Ba2SrPd in Immm was studied in ML-DFT-r2SCAN, where its estimated band gap equals 0.0 eV.

Mg vacancy diffusion in layered hexagonal MgMoN₂ (ion charge: 2, path: the easiest) was studied in ML-HSE06 on a learned potential's paths, where its migration barrier equals 2.1 eV.

Zr4Pd3Au in Pm was studied in ML-DFT-r2SCAN, where its energy of formation equals -0.6 eV per atom.

Within ML-DFT-r2SCAN, Ti₃Bi₄B₂WO₁₈ in Pm, #6 (remark: without LO-TO splitting) is found to have a top optical phonon of 1314 cm⁻¹.

Within ML-r2SCAN+rVV10, the (114) surface of ErMn12 in I-4m2 is found to have a work function of 3.9 eV.

ZnSiBi₂ in P4̄m2, #115 was studied in ML-r2SCAN+rVV10, where its energy of formation equals 0.2 eV per atom.

Within ML-r2SCAN+rVV10, Ti₄NiSn₄Pd₃S₁₂(001) surface in C2, #5 is found to have a surface energy of 0.5 J/m².

Within ML-DFT-r2SCAN, ScMn₂Sb₂(114) surface in I4/mmm, #139 is found to have a work function of 4.1 eV.

Fd3̄m Ge (100) with a P3̄m1 La₂O₃ (0001) overlayer was studied in ML-r2SCAN+rVV10 (remark: this method failed a lab check), where its work of separation equals 0.9 J/m².

Within ML-DFT-r2SCAN, Ca5PdGe2 in Pbam is found to have an energy of formation of -0.6 eV per atom.

Ni with I in solid solution (800 K) was studied in ML-DFT-r2SCAN, where its free energy of segregation to grain boundaries equals -1.3 eV.

Within ML-DFT-HSE06, Sr on Ag's site in Ag2ZnHfTe4 in I-4 (remark: further charges may be stable) is found to have a transition level above valence band (+1/0) of 1.7 eV.